Approximate values from a learned model for materials that may not exist.

When Sn2Lu4K2S11 in P4/ncc is calculated with ML-r2SCAN+rVV10, the m_h* (ab plane) is 1.43 mₑ.